Predictions of a model fitted to DFT for materials that may not exist (not simulated directly):

ML-r²SCAN+rVV10 gives a-C42H42Si16 (ρ = 2.104 g/cm³) (remark: a learned potential made the glass; the potential biases the coordination) a mean coordination of 4.